Calculated results with some random noise added

- 4H-SiC (P63mc), Be on Si's site next to Cl on C's site: approximate DFT-HSE06 binding energy Eb (Be(Si)²⁻ + Cl(C)⁺ -> (Be(Si)-Cl(C))⁻, positive if bound) 2.74 eV
- AlAs, H(i)–Si(Al) pair: approximate DFT-HSE06 binding energy Eb (Si(Al)⁺ + H(i)⁺ -> (Si(Al)-H(i))²⁺, positive if bound) -0.19 eV
- bixbyite In2O3, V(O)–N(O) pair: approximate DFT-HSE06 binding energy Eb (neutral pair from neutral constituents, positive if bound) 1.81 eV
- InGaZnO4 (P2/m, monoclinic), V(Ga)–Al(Zn) pair, long-range-ordered alloy: approximate DFT-HSE06 (remark: Al_Zn–v_Ga(-2) can rearrange into a lower defect; Al_Zn–v_Ga can rearrange into a lower defect; the host may rearrange around v_Ga(0); v_Ga can rearrange into a lower defect) binding energy Eb (EF at midgap, positive if bound) 0.8 eV
- alpha-Al2O3 (R-3c, rhombohedral), Zr(Al)–N(O) pair: approximate DFT-HSE06 binding energy Eb (neutral pair from neutral constituents, positive if bound) 4.56 eV
- MgO, Na(Mg)–N(O) pair: approximate DFT-HSE06 (remark: N_O–Na_Mg(+4) may not be converged; N_O(+4) may not be converged) binding energy Eb (N(O)⁴⁺ + Na(Mg)⁰ -> (N(O)-Na(Mg))⁴⁺, positive if bound) 1.73 eV
- GaAs, N(As)–Ga(As) pair: approximate DFT-HSE06 binding energy Eb (Ga(As)⁺ + N(As)⁰ -> (Ga(As)-N(As))⁺, positive if bound) 0.38 eV